Learned estimates of DFT results (not simulated directly).

amorphous BiHfON (35.9 at.% Bi, 10.1 at.% Hf, 13.5 at.% O and 40.5 at.% N) by ML-r2SCAN with HSE06's shift (remark: a learned potential made the glass; this method failed a lab check) => predicted Tauc gap 1.93 eV